A fitted model's guesses for materials that may not exist:

ML-r2SCAN+U and HSE06 predicts that tetragonal Li₅NiOF₅ (P4/mmm, No. 123) has a static relative permittivity of 9.
ML-r²SCAN gives BaLi2Si6B4O20 (P-1) a static relative permittivity of 6.4.
ML-r2SCAN and r2SCAN+rVV10 predicts that orthorhombic YSF (Pnma, No. 62) has a static relative permittivity of 12.
ML-r2SCAN and HSE06 predicts that hexagonal Sc₃MnAlS₇ (P6₃, No. 173) has a static relative permittivity of 16.
ML-r2SCAN and r2SCAN+rVV10 gives tetragonal RbNaAl₂Te₄ (P4/mcc, No. 124) a static relative permittivity of 10.
ML-r²SCAN predicts that orthorhombic Y₂LuTa₄AlO₁₆ (P2₁2₁2₁, No. 19) has a static relative permittivity of 25.
ML-r²SCAN predicts that cubic Y₂Ti₂ZnO₈ (Fd3̄m, No. 227) has a static relative permittivity of 40.
ML-r²SCAN gives monoclinic Ni₂VO₃(PO₄) (Cm, No. 8) a static relative permittivity of 11.